# Estimates from a network trained on simulations

| compound | symmetry | system | functional | remark | result |
|---|---|---|---|---|---|
| hexagonal YNb2O2C2 | P6_3/mmc, #194 | - | ML-r²SCAN | - | energy of formation -1.7 eV per atom |
| tetragonal ordered Na0.5Cs1.5CaZrF8 | P-4, #81 | - | ML-HSE06 | - | predicted band gap 8.6 eV |
| glassy 72.4Ga2O3–27.6SiO2 (mol%) | - | - | ML-r2SCAN with HSE06's shift | a learned potential made the glass; this method failed a lab check | predicted Tauc gap 3.7 eV |
| tetragonal Sr4P2O (101) with a cubic ZrN (100) overlayer | - | - | ML-r2SCAN+rVV10 with HSE06 band edges | this method failed a lab check | electron barrier 0.1 eV |
| glassy Ge0.44Si0.4La0.16O1.698N0.148 | - | - | ML-r2SCAN with HSE06's shift | a learned potential made the glass; this method failed a lab check | predicted Tauc gap 5.0 eV |
| Cs2SnGeS4 | P-1 | - | ML-HSE06 + SOC | - | mean electron mass 1.2 electron masses |
| monoclinic Tb2SO6 | P2_1/c, #14 | V_Tb migration, ion charge: 3, path: the easiest | ML-HSE06 on a learned potential's paths | - | migration barrier 2.5 eV |
| amorphous As54S16Te4Se26 | - | - | an ML model of a learned potential | - | density 4.1 g/cm³ |
| monoclinic Tl2GeI2Cl4 | P2_1/c, #14 | - | ML-r2SCAN+rVV10 | - | mean electron mass 0.7 electron masses |
| orthorhombic Sr5Al4O11 | Cmcm, #63 | - | ML-r2SCAN+rVV10 | without LO-TO splitting | top optical phonon 890 cm⁻¹ |
| orthorhombic Si2CN4 (100) with a cubic C (100) overlayer | - | - | ML-r2SCAN+rVV10 | this method failed a lab check | work of separation 2.8 J/m² |
| rhombohedral PtIrTe3 | R-3m, #166 | - | ML-r²SCAN | - | resistivity at 300 K 33 μΩ cm |
| P63/mmc Zr(0001) on Pm-3m TmTl(110) | - | - | ML-r2SCAN+rVV10 | this method failed a lab check | work of separation 2.7 J/m² |
| orthorhombic AlCoSe3 | Cmc2_1, #36 | (0 1 0) face, from the bulk band edges | ML-HSE06 | - | ionization potential 6.1 eV |
| tetragonal Y5Ge3 | I4/mmm, #139 | V_Y migration, path: the easiest | ML-r2SCAN on a learned potential's paths | - | migration barrier 0.8 eV |
| trigonal Ge2Sb2Te5 (0001) with a rhombohedral Ni3Se2 (10-11) overlayer | - | - | ML-r2SCAN+rVV10 | this method failed a lab check | work of separation 0.5 J/m² |